Estimates for ideal, clean interfaces

Compound & Theory & Remark & Result \\
\hline
P63/mmc Ta4AlC3(0001)/P-421c Pd4Se(001) junction & surrogate r²SCAN+rVV10 & - & work of separation (WoS) 4.94 J/m² \\
Im-3m Li(100)/R-3c AlF3(10-14) junction & surrogate r²SCAN+rVV10 & this method failed a lab check: work of separation & work of separation (WoS) 1.18 J/m² \\
I4/mmm Ba3In2O6(001)/P4/nmm LaOBr(001) junction & surrogate r²SCAN+rVV10 & - & work of separation (WoS) 0.37 J/m² \\
I4/mcm Ta5Si3(110) on C2/m CoGe(100) & surrogate r²SCAN+rVV10 & - & work of separation (WoS) 4.13 J/m² \\
Fm-3m Ni(111) on P-3m1 SrMg2N2(0001) & surrogate r²SCAN+rVV10 & this method failed a lab check: work of separation & work of separation (WoS) 1.61 J/m² \\
Pm-3m VRh3(110)/P63/mmc NiSb(10-10) junction & surrogate r²SCAN+rVV10 & - & work of separation (WoS) 4 J/m² \\
Pnnm CrB4(101)/Fm-3m Th(100) junction & surrogate r²SCAN+rVV10 & - & work of separation (WoS) 3.01 J/m² \\
I4/mcm Zr2Ni(101)/P63/mmc Ru(10-10) junction & surrogate r²SCAN+rVV10 & - & work of separation (WoS) 4.99 J/m² \\
P-4m2 InGaAs2(112) [zincblende (110)]/F-43m AlAs(110) junction & surrogate r²SCAN+rVV10 & - & work of separation (WoS) 1.73 J/m² \\
P-3m1 SrMg2Bi2(10-11)/Pnma SnSe(100) junction & surrogate r²SCAN+rVV10 & - & work of separation (WoS) 0.47 J/m² \\
Fm-3m TiC(100)/Fddd TiGe2(111) junction & surrogate r²SCAN+rVV10 & - & work of separation (WoS) 1.73 J/m² \\
Pnma SrRuO3(010)/Pm-3m NbRh3(100) junction & surrogate r²SCAN+rVV10 & - & work of separation (WoS) 4.36 J/m² \\
Be(0001)/Mo-terminated SrMoO3(001) stack & surrogate r²SCAN+rVV10 & this method has passed no lab check, and failed one on pairs that react & interfacial cleavage energy 1.91 J/m² \\
Cmcm NiB(111)/Fm-3m AgCl(110) junction & surrogate r²SCAN+rVV10 & this method failed a lab check: work of separation & work of separation (WoS) 1.21 J/m² \\
P4/mmm BaNb4O6(100)/I4/mcm Fe2B(101) junction & surrogate r²SCAN+rVV10 & - & work of separation (WoS) 3.46 J/m² \\
Cmcm ScGe(111)/Fm-3m CoSi2(111) junction & surrogate r²SCAN+rVV10 & - & work of separation (WoS) 2.4 J/m² \\
Cmcm TaB(001)/C2/c Cu6Sn5(110) junction & surrogate r²SCAN+rVV10 & - & work of separation (WoS) 3.15 J/m² \\
Pm-3m YAg(110) on Pmmn RuB2(100) & surrogate r²SCAN+rVV10 & - & work of separation (WoS) 3.23 J/m² \\
C2/m TaSb2(10-1)/P-3m1 Tm2O2S(0001) junction & surrogate r²SCAN+rVV10 & this method failed a lab check: work of separation & work of separation (WoS) 0.65 J/m² \\
P63/mcm Ta5N6(0001)/R-3m CdCN2(01-12) junction & surrogate r²SCAN+rVV10 & this method failed a lab check: work of separation & work of separation (WoS) 2.11 J/m² \\
NiAl(110)/Ta2O5(100) stack & surrogate r²SCAN+rVV10 & this method failed a lab check: a work of adhesion's change between two substrates & interfacial cleavage energy 0.84 J/m² \\
I4/mcm Ir3Si(001) on Fm-3m MgS(100) & surrogate r²SCAN+rVV10 & this method failed a lab check: work of separation & work of separation (WoS) 1.6 J/m² \\
Pm-3m PdCu3(100)/Cmcm ZrSi(010) junction & surrogate r²SCAN+rVV10 & - & work of separation (WoS) 4.15 J/m² \\
Fm-3m Ca(110) on Fm-3m Rb2S(111) & surrogate r²SCAN+rVV10 & this method failed a lab check: work of separation & work of separation (WoS) 0.39 J/m² \\
P42/nmc HfO2(101) on I-42d CaGeN2(110) & surrogate r²SCAN+rVV10 & - & work of separation (WoS) 1.38 J/m² \\
P-3m1 HfTe2(0001)/Pm-3n Mo3Ga(110) junction & surrogate r²SCAN+rVV10 & - & work of separation (WoS) 1.86 J/m² \\
F-43m SiC(110) on Pna21 LiB3O5(100) & surrogate r²SCAN+rVV10 & - & work of separation (WoS) 1.57 J/m² \\
Pm-3m Ni3Si(110)/Fm-3m Cu(100) junction & surrogate r²SCAN+rVV10 & - & work of separation (WoS) 4.18 J/m² \\
P6/mmm TaB2(0001)/Fm-3m VN(100) junction & surrogate r²SCAN+rVV10 & - & work of separation (WoS) 3.41 J/m² \\
P3m1 CuScS2(11-20) on Fdd2 Ba3P4(110) & surrogate r²SCAN+rVV10 & - & work of separation (WoS) 1.05 J/m² \\
Fm-3m ScSe(100)/Fd-3m Si(111) junction & surrogate r²SCAN+rVV10 & this method failed a lab check: work of separation & work of separation (WoS) 1.86 J/m² \\
Fm-3m TiN(100)/Fm-3m NdSe(100) junction & surrogate r²SCAN+rVV10 & - & work of separation (WoS) 1.19 J/m² \\